Within ML-r2SCAN, Sc₂CdS₄ (space group Imma, No. 74) is found to have a compression modulus of 77 GPa. Within ML-r2SCAN, Sn₂CuPt₉ (space group P4/mmm, No. 123) is found to have a compression modulus of 231 GPa.